Calculated results with some random noise added

Crystal, Symmetry, System, Method, Remark, Result
monoclinic hafnium dioxide, P2_1/c, Ta–N complex (Ta_Hf–N_i), approximate hybrid DFT (HSE06), Ta_Hf–N_i(-2) can rearrange into a lower defect; Ta_Hf–N_i can rearrange into a lower defect, trap level E_t − E_v (3-/2-) 5.01 eV
diamond (carbon), -, B–Be complex (B_C–Be_C), approximate hybrid DFT (HSE06), -, trap level E_t − E_v (-/0) 0.71 eV
zinc-blende gallium(III) arsenide, F-43m, Ga–H complex (Ga_As–H_i), approximate hybrid DFT (HSE06), -, trap level E_t − E_v (-/0) 0.4 eV
α-Al2O3, R-3c, Ca on Al's site next to Hf on Al's site, approximate hybrid DFT (HSE06), -, trap level E_t − E_v (2-/-) 7.48 eV
hexagonal boron nitride, -, C–vacancy complex (C_N–v_N), approximate hybrid DFT (HSE06), C_N–v_N(-1) has rearranged away from the named sites; at or just beyond a band edge in HSE06, trap level E_t − E_v (2-/-) 5.71 eV
HZO, Pc, "C–C complex (C_O–C_O), ordered alloy phase", approximate hybrid DFT (HSE06), a level of C_O–C_O may be missing, trap level E_t − E_v (0/2+) 3.43 eV
beta-Ga2O3, C2/m, C on O's site next to F on O's site, approximate hybrid DFT (HSE06), C_O–F_O(+6) may not be converged; C_O–F_O(+5) may not be converged, trap level E_t − E_v (5+/6+) 0.66 eV
IGZO, P2/m, "W–F complex (W_In–F_i), ordered alloy phase", approximate hybrid DFT (HSE06), -, trap level E_t − E_v (+/2+) 2.36 eV
hexagonal gallium(III) nitride, -, Sc–vacancy complex (Sc_Ga–v_N), approximate hybrid DFT (HSE06), -, trap level E_t − E_v (-/0) 3.04 eV
beta-silicon nitride, P6_3/m, substitutional Zr impurity at the Si site (Zr_Si), approximate hybrid DFT (HSE06), some electrons of Zr_Si(-2) may be the host's own, trap level E_t − E_v (2-/-) 5.81 eV
bixbyite indium sesquioxide, -, N–Zr complex (N_O–Zr_In), approximate hybrid DFT (HSE06), -, trap level E_t − E_v (0/2+) 0.96 eV
wurtzite aluminum nitride, -, Mg–vacancy complex (Mg_Al–v_Al), approximate hybrid DFT (HSE06), Mg_Al–v_Al(+2) can rearrange into a lower defect; the host may rearrange around Mg_Al–v_Al(+2); Mg_Al–v_Al can rearrange into a lower defect, trap level E_t − E_v (0/2+) 0.29 eV
C-type yttrium(III) oxide, -, Al–Ge complex (Al_Y–Ge_Y), approximate hybrid DFT (HSE06), the host may rearrange around Al_Y–Ge_Y(+3), trap level E_t − E_v (2+/3+) 0.12 eV
zirconium orthosilicate, I4_1/amd, Al–Al complex (Al_Si–Al_Si), approximate hybrid DFT (HSE06), the host may rearrange around Al_Si–Al_Si(+1), trap level E_t − E_v (0/+) 0.83 eV
4H-silicon carbide, P6_3mc, As–C complex (As_Si–C_i), approximate hybrid DFT (HSE06), -, trap level E_t − E_v (-/0) 2.53 eV
A-lanthanum(III) oxide, -, Si–Si complex (Si_La–Si_La), approximate hybrid DFT (HSE06), -, trap level E_t − E_v (2+/3+) 0.91 eV